Estimated by a model fitted to DFT

ScPd3(111)/Ir(111) junction by estimated r²SCAN+rVV10 -> work of separation (WoS) 4.5 J/m²